Q: What does ML-r2SCAN+rVV10 with HSE06 band edges give for PdTe(101̄0) [P6₃/mmc] on HfO₂(101̄) [P2₁/c] (remark: this method failed a lab check)?
A: The n-SBH is 2.92 eV.

Q: What does ML-r²SCAN give for Si₄₁O₃₉ in P4̄ (temperature: 300)?
A: The r2SCAN-BTE orientationally averaged lattice thermal conductivity at 300 K in the isotopically pure limit is 9.7 W/mK.

Q: What does ML-r²SCAN give for a neutral C vacancy in Nb2CP in P63/mmc (C-rich)?
A: The defect formation energy is 1.45 eV.

Task: estimate the ML-r²SCAN result for the (013) surface of CsK2SmAg6Te6 in Fddd (remark: 4f levels left out).
Answer: valence band maximum below the vacuum level 4.36 eV

Task: estimate the ML-HSE06 result for the (010) surface of BeSnSbP in I212121 (from the bulk band edges).
Answer: valence band maximum below the vacuum level 4.83 eV

Task: estimate the ML-r2SCAN with HSE06 band edges result for the point defect Naᵢ in Ga₂AlLiNa₂O₆ in R3̄m (remark: further charges may be stable).
Answer: transition level ε(1+/0) measured from the VBM 5.84 eV

Q: What does ML-r2SCAN+rVV10 give for a Ti(0001)/ZrN(110) stack (remark: this method failed a lab check)?
A: The ideal work of separation (W_sep) is 4.43 J/m^2.

Q: What does ML-r²SCAN give for Pd₆Pt₂Al intermetallic in P1̄?
A: The plasma energy ħω_p is 3.84 eV.

Q: What does ML-HSE06 give for HgScBr₅ (mercury scandium bromide) in I4̄m2?
A: The optical dielectric constant is 3.87.

Q: What does ML-r2SCAN+rVV10 give for Sr₂TiO₄(001) [I4/mmm] on top of Rh₂P(100) [Fm3̄m] (remark: this method failed a lab check)?
A: The separation work is 1.75 J/m^2.

Task: estimate the ML-r²SCAN result for Zn₅Ga₂Ir₂Au₅ intermetallic in Pnma.
Answer: room-temperature resistivity 22.2 uOhm cm

Q: What does ML-r²SCAN give for the (10-11) surface of Mn2Nb2AlIr5 in P63/mmc?
A: The electron work function is 4.37 eV.

Task: estimate the ML-DD-RSH-CAM result for the point defect V_Sb in K₄GeSb₂ in P6₃/mmc (remark: further charges may be stable).
Answer: transition level ε(1+/0) measured from the VBM 1.14 eV

Task: estimate the ML-r2SCAN+rVV10 result for YH₂(111) [Fm3̄m] on top of MgB₇(001) [Imma] (remark: this method failed a lab check).
Answer: separation work 1.97 J/m^2

Q: What does ML-HSE06 give for the (11-20) surface of BaGd3YSi3O13 in P63 (from the bulk band edges)?
A: The valence band maximum below the vacuum level is 6.14 eV.

Q: What does ML-HSE06 + SOC give for the In₀.₆₂₅Al₀.₀₆₂₅Ga₀.₃₁₂₅P/AlP interface, (001) orientation, at the in-plane lattice constant of Al₀.₉₃₇₅Ga₀.₀₆₂₅P (remark: this method failed a lab check)?
A: The E_v(In₀.₆₂₅Al₀.₀₆₂₅Ga₀.₃₁₂₅P) - E_v(AlP) is 0.79 eV.

Task: estimate the ML-HSEsol result for Ta₄Mg₃YNa₉O₁₉ in P1̄.
Answer: heat of formation -2.67 eV/atom

Q: What does ML-HSE06 + SOC give for ZnS0.6875Te0.3125/AlAs0.3125P0.6875 on Ge(110) (remark: this method failed a lab check)?
A: The E_v(ZnS₀.₆₈₇₅Te₀.₃₁₂₅) - E_v(AlAs₀.₃₁₂₅P₀.₆₈₇₅) is 0.07 eV.

Task: estimate the ML-r2SCAN+D3 result for a-Ge₄Si₁₄Te₅₀Se₃₂ (remark: a learned potential made the glass).
Answer: form. energy -0.08 eV/atom

Q: What does ML-r²SCAN give for an Al contact on H-terminated diamond(111)?
A: The specific interfacial energy is 0.11 J/m^2.

Q: What does ML-r²SCAN give for KPd2Te2 in I4/mmm?
A: The incompressibility is 39.3 GPa.

Task: estimate the ML-DD-RSH-CAM result for the point defect Cu_As in arsenic telluride in P4/m (remark: further charges may be stable).
Answer: transition level ε(1+/0) measured from the VBM 0.12 eV

Q: What does ML-r2SCAN+rVV10 give for a-Sc₁₉Se₅₀F₃₁ (remark: a learned potential made the glass)?
A: The Young's modulus (Y) is 38.3 GPa.

Q: What does ML-r2SCAN+rVV10 with HSE06 band edges give for VB(010) [Cmcm] on HoN(100) [Fm3̄m] (remark: this method failed a lab check; 4f levels left out)?
A: The n-SBH is -0.23 eV.

Q: What does ML-r²SCAN give for Ce₂Be₂Re₂C (cerium beryllium rhenium carbide) in R3̄m?
A: The plasma energy ħω_p is 2.60 eV.

Q: What does ML-r²SCAN give for LaScAs₂O₈(101̄3) in P3̄m1 (from the bulk band edges)?
A: The valence band maximum below the vacuum level is 7.61 eV.

Q: What does ML-HSE06 give for Sn₄Sr₅C₃N₁₀ in P2₁?
A: The predicted energy gap is 1.77 eV.

Task: estimate the ML-r²SCAN result for Ga₂In intermetallic in Cmcm.
Answer: heat of formation 0.12 eV/atom

Q: What does an ML model of a dielectric-dependent hybrid + SOC give for the PbZrO₃/NaTa₀.₅Nb₀.₅O₃ interface, (001) orientation, at the in-plane lattice constant of SrTiO₃ (remark: this method failed a lab check)?
A: The E_c(NaTa₀.₅Nb₀.₅O₃) - E_c(PbZrO₃) is -0.43 eV.

Q: What does ML-r2SCAN+rVV10 with HSE06 band edges give for the point defect P_S in KCuS (potassium copper sulfide) in Pnma (remark: further charges may be stable)?
A: The transition level ε(0/1-) measured from the VBM is 1.71 eV.

Task: estimate the ML-HSE06 result for BaBi(SeO3)2Br in Cmc21.
Answer: optical dielectric constant 3.81

Task: estimate the ML-HSE06 result for Ag5Bi4S9 in I4/mmm.
Answer: predicted energy gap 0.00 eV